Machine-learning estimates for possibly hypothetical materials:

We ran an ML model of a dielectric-dependent hybrid + SOC on a PbSnO3/Pb0.5Ba0.5TiO3 heterostructure, strained to SrZr0.25Hf0.75O3 (001) (remark: this method failed a lab check) and found that its electron barrier from the first layer into the second is -0.23 eV.